Estimates, from a fitted model

ML-estimated lattice thermal conductivity [W m⁻¹ K⁻¹]:
MgTiFe2Bi2 is 2.90
Eu0.96Fe3.2Ru0.8Sb11.94 (Im-3) is 1.50
TiAuSn (F-43m) is 4.72
Ag4SnAs10 is 1.08
Zr1.97Hf0.03Se2.2S1.8 is 4.79
BiGeTe3 is 0.73
HfFeBi is 5.2
GeBi3SbSe7 is 0.61
SiTbSe3 is 1.80
RbZn4In5Se12 is 1.79
La3NiSb5 is 1.81
LuNi0.49Co0.51Sb is 3.35
MgCu2GeSe4 is 2.51
La4Sb2Ge is 1.69
AlTe3Sn is 1.04
Gd0.85Hf3.95Zr0.05Sb12 is 1.49
CuIn0.7Al0.3Te2 is 3.71
EuMg2As2 is 4.92
CsBi3 is 0.75
Sb2TeRh is 3.34
TiZnTl is 4.31
Mn2.85Pt0.15Ge is 3.89
YbBi2In2 is 1.43
CoSi0.92Ge0.08 is 7.0
CePr4P12 is 2.41
AlGaBi2 is 8.8
RhCuS2 is 12.2
Ba3Sb2 is 0.75
SrBiPd is 1.55
ZrFe2Sn0.99In0.01 is 8.6
LuIn4Au is 1.85
Ag0.01Bi2S0.02Te1.98Se is 0.89